| Crystal | Method | Remark | ε(0) |
|---|---|---|---|
| a-Al10Sb44Se46 | ML-r²SCAN | a learned potential made the glass | 26.3 |
| amorphous Si53B34Y13 oxynitride with 36% N | ML-r²SCAN | a learned potential made the glass | 6.89 |